Values estimated by a neural network for possibly hypothetical materials (not simulated directly).

Q: What does ML-r2SCAN + spin-orbit coupling give for EuY2ErBi4O12 (Cm, #8)?
A: The conduction spin splitting coefficient α is 0.4052 eV Å.

Task: estimate the ML-r²SCAN result for LaAu2AlGe (P4/nmm, #129).
Answer: absorption of a small sphere in water (700 to 1350 nm) 7.91 μm²/μm³

Q: What does ML-r2SCAN+rVV10 and r2SCAN give for Na3NiCr3S8 (P-6m2, #187)?
A: The largest longitudinal d is 2.4 pC/N.

Task: estimate the ML-r2SCAN+rVV10 result for a Ga (010)/PbO (001) stack (remark: this method failed a lab check).
Answer: work of adhesion (at most twice the metal's surface energy) 0.461 J/m²

Task: estimate the ML-r²SCAN result for Ca2NdNbO6 (P1, #1).
Answer: vibrational free energy (600 K) -63 meV/atom

Q: What does ML-r²SCAN give for BaFO3 (P2_1/m, #11)?
A: The mean longitudinal polar phonon is 33.0 meV.

Task: estimate the ML-r²SCAN result for MgZrCo (Cmcm, #63).
Answer: mean sound speed 2.98 km/s

Q: What does ML-r²SCAN give for Ba2Co2RhF12 (P-1, #2)?
A: The bulk over shear modulus is 2.13.